Output of a DFT surrogate for possibly hypothetical materials:

| compound | symmetry | case | functional | remark | result |
|---|---|---|---|---|---|
| NiTi2O5 (nickel titanium oxide) | Cmcm | - | ML-PBEsol | - | modulus of elasticity in shear 66 GPa |
| YAlSi (yttrium aluminum silicide) | Cmcm | (001) face | ML-r²SCAN | - | work function 3.95 eV |
| Sr0.5Pb0.5Hf0.5Sn0.5O3/SrHf0.5Ti0.5O3 on KNbO3(001) | - | - | an ML model of a dielectric-dependent hybrid+SOC | this method failed a lab check | valence-band edge of Sr0.5Pb0.5Hf0.5Sn0.5O3 above that of SrHf0.5Ti0.5O3 0.82 eV |
| film of Lu3Si5 on diamond(110) | - | - | ML-r²SCAN | - | energy per unit interface area 3.57 J m-2 |
| TaTi3Bi2Au2Se12 | Amm2 | - | ML-HSE06 | - | predicted VBM–CBM gap 0.00 eV |
| Ir alloyed with I (T = 600 K) | - | - | ML-r²SCAN | - | segregation free energy at grain boundaries (ΔF_seg) -1.80 eV |
| RaSn(BO3)2 | R-3 | - | ML-r²SCAN | - | bulk modulus 103 GPa |
| In0.125Al0.875N/Al0.125Ga0.875N on AlN(0001) | - | - | ML-HSE06+SOC | this method failed a lab check | valence-band edge of In0.125Al0.875N above that of Al0.125Ga0.875N -0.42 eV |